Surrogate-model predictions for known or invented materials.

At the ML-r2SCAN+rVV10 level, the hexagonal GaN(10-10)/rhombohedral KDyS2(10-14) interface (remark: this method failed a lab check) shows a W_sep of 1.0 J m⁻². At the ML-r²SCAN level, La4PdIn12 in Im-3m shows a rigidity modulus of 38 GPa. At the ML-r2SCAN+rVV10 level, a-Zr-K-Y-O-N (cation ratio Zr:K:Y = 88:7:5, N/(N+O) = 0.33) (remark: a learned potential made the glass) shows an E of 134 GPa. At the ML-HSE06+SOC level, the interface of CdTe0.3125S0.6875 with GaSb0.9375As0.0625 (substrate: ZnTe(001)) (remark: this method failed a lab check) shows a barrier height for holes going from the first layer to the second layer of -1.2 eV. At the ML-r2SCAN+rVV10 level, the trigonal La2O3(0001)/orthorhombic FeP2(001) interface (remark: this method failed a lab check) shows a W_sep of 1.3 J m⁻². According to an ML model of the study of adsorption in HSE06 (starting from r2SCAN+rVV10's structures), the (0001) surface of SrHf6TiC6 in R-3m has an energy of adsorption of CO from the Heyd–Scuseria–Ernzerhof (HSE06) functional of -1.7 eV. According to ML-r²SCAN, a single copper impurity atom in Pd has a dissolution energy from the elemental solute of -0.2 eV. At the ML-HSE06+SOC level, Al0.9375Ga0.0625As/Zn0.8125Cd0.1875S0.75Te0.25 on GaAs(001) (remark: this method failed a lab check) shows a barrier height for electrons going from the first layer to the second layer of -0.3 eV. At the ML-r2SCAN+rVV10 level, a-Hf-W-Y-O-N (cation ratio Hf:W:Y = 79:18:3, N/(N+O) = 0.5) (remark: a learned potential made the glass) shows a mass density ρm of 9.5 g/cm3. At the ML-r2SCAN+D3 level, a-Ge–Si–Sb–Se (49 at.% Ge, 12 at.% Si, 12 at.% Sb and 27 at.% Se) (remark: a learned potential made the glass) shows an estimated gap without tail states of 1.2 eV. According to ML-r²SCAN, the TaRhSr2O6(101) surface in I4/m has an IP of 3.7 eV. According to ML-r²SCAN, CsFr3Sb4O12 in R-3 (remark: without LO-TO splitting) has a highest Γ-point phonon frequency of 727 cm^-1. According to ML-r2SCAN+rVV10, ZnPr2O4 in P-1 has an average lattice thermal conductivity κL at 300 K without isotope scattering (Boltzmann transport equation, r2SCAN) of 3.0 W/mK. At the ML-HSE06 level, Sr vacancy in AgSr2GaO4 in I-42m (remark: further charges may be stable) shows a (1-/0) thermodynamic transition level above the valence band edge of 0.4 eV. At the ML-r2SCAN on a learned potential's paths level, Si vacancy hopping in Al3BaK2Si3 in P6_3/mcm (path: the easiest) shows an E_mig of 1.4 eV. According to ML-r2SCAN with HSE06's shift, amorphous Al38Hf36Ni26 oxide (remark: a learned potential made the glass; this method failed a lab check) has an estimated Tauc bandgap Eg of 4.9 eV. According to ML-r2SCAN+D4, the (20-21) surface of LiTa2P6 in P-31m has a surface energy γ of 0.7 J m⁻². At the ML-r2SCAN+rVV10 level, Ti/S site exchange in Ti4Sc2S7 in C2/m (charge: 0) shows an energy cost of swapping two nearby atoms of 6.4 eV. According to ML-r2SCAN+U+rVV10, MgSnN2H12O6 in P-1 has a formation enthalpy of -1.1 eV/atom. According to ML-r2SCAN+rVV10, IrSe2H in R3m has an estimated electronic band gap of 1.4 eV. At the ML-r2SCAN+rVV10 level, Cd(CH4P2S)2(SCP)2 in P-1 shows an electron effective mass m* of 2.0 m₀. According to ML-r2SCAN+rVV10, the hexagonal MoTe2(0001)/cubic CsPbF3(110) interface (remark: this method failed a lab check) has a W_sep of 0.2 J m⁻². At the ML-r²SCAN level, AuBa in P6_3/mmc (remark: without LO-TO splitting) shows a highest Γ-point phonon frequency of 105 cm^-1. According to ML-RPBE, the Cu3Fe3Nb24Zr2(10-11) surface in P-6m2 has a RPBE adsorption energy of N of -2.4 eV.